Surrogate-model predictions

α-quartz SiO2 (P3221), C on O's site next to Ca on Si's site by surrogate HSE06 (remark: shallow levels aren't counted) => (-/0) thermodynamic transition level above the valence band edge 4.6 eV
diamond-cubic germanium, (Pd_Ge–F_i) defect complex by ML-predicted HSE06 (remark: shallow levels aren't counted) => (2-/-) thermodynamic transition level above the valence band edge 0.72 eV
HfZrO4 (HZO) (Pc, monoclinic), (Sc_Zr–V_Hf) defect complex, an ordered alloy by surrogate HSE06 (remark: shallow levels aren't counted) => (3-/2-) thermodynamic transition level above the valence band edge 1.95 eV
bixbyite indium oxide, (V_In–Na_i) defect complex by ML-estimated HSE06 => association energy (> 0 is attractive) for V_In^{×} + Na_i^{•} -> (V_In–Na_i)^{•} 0.83 eV